Machine-learning estimates, not calculations

{"formula": "diamond", "case": "first-neighbour pair formed by Si substituting for C and Ga on the C sublattice", "xc": "ML-HSE06", "binding energy (positive if they attract) (Ga_C(0) + Si_C(0) → Ga_C–Si_C(0)) [eV]": -0.99}
{"formula": "ferroelectric orthorhombic HfO2", "case": "complex of Si substituting for O and a V_O vacancy", "xc": "ML-estimated HSE06", "equilibrium binding energy at the conduction band's bottom [eV]": 0.48}
{"formula": "SnO2", "case": "W interstitial in the +2 charge state, rutile", "xc": "ML-estimated HSE06", "migration barrier [eV]": 1.48}
{"formula": "germanium", "case": "K_i interstitial beside interstitial Co", "xc": "ML-estimated HSE06", "remark": "shallow levels aren't counted", "location of ε(+2/0) above the valence band edge [eV]": 0.67}
{"formula": "m-ZrO2", "case": "Cl_i defect with Ba on the Zr sublattice as its nearest neighbour", "xc": "ML-estimated HSE06", "remark": "shallow levels aren't counted", "transition level above valence band (+1/-1) [eV]": 1.53}
{"formula": "Hf0.5Zr0.5O2 in hafnia's polar orthorhombic form, with Hf and Zr in alternate (001) planes", "case": "Be at a site normally held by Zr adjacent to Al occupying one Zr site", "xc": "ML-HSE06", "energy gain upon Al_Zr(0) + Be_Zr(0) → Al_Zr–Be_Zr(0) [eV]": 1.39}
{"formula": "zinc-blende ZnS", "case": "La at a Zn site next to a V_Zn vacancy", "xc": "surrogate HSE06", "fixed-charge binding energy for La_Zn(+1) + v_Zn(0) → La_Zn–v_Zn(+1) [eV]": 0.65}
{"formula": "Si-I", "case": "first-neighbour pair formed by Bi at a site normally held by Si and substitutional Pd on the Si site", "xc": "ML-HSE06", "remark": "shallow levels aren't counted", "energy of the 0/-1 transition below the conduction band bottom [eV]": 0.26}
{"formula": "In0.5Ga0.5As, with In and Ga in alternate (001) planes (the real alloy is mostly random)", "case": "Be on In's site next to Fe on Ga's site", "xc": "ML-predicted HSE06", "binding energy in the neutral charge state [eV]": 0.19}
{"formula": "orthorhombic Si2N2O", "case": "O on the N site next to Ti replacing a Si atom", "xc": "estimated HSE06", "remark": "shallow levels aren't counted", "energy of the 0/-1 transition above the valence band top [eV]": 4.68}
{"formula": "MgO", "sg": "Fm-3m", "case": "In on Mg's site next to Se on O's site", "xc": "ML-predicted HSE06", "binding energy of the pair in charge state -1 [eV]": 0.5}
{"formula": "alpha-quartz SiO2", "sg": "P3221", "case": "Y on Si's site next to Zr on Si's site", "xc": "surrogate HSE06", "remark": "shallow levels aren't counted", "ε(+1/0) referenced to the valence band edge [eV]": 1.18}